W(110) on top of LaGaO3(010) (orthorhombic perovskite structure) by ML-r²SCAN+rVV10 with HSE06 band edges -> electron barrier height 2.1 eV
P21/c Ba2TiO4(10-1) on Ia-3 Lu2O3(100) by ML-r²SCAN+rVV10 with HSE06 band edges -> valence band offset Ev(film) − Ev(substrate) -0.1 eV
GaN(000-1) with an YRh5 overlayer by ML-r²SCAN with HSE06 band edges (remark: this method failed a lab check) -> electron barrier height 0.7 eV
rhombohedral NaC3O3N3H3Cl (#160) by ML-r²SCAN and r²SCAN+rVV10 -> static relative permittivity 4.4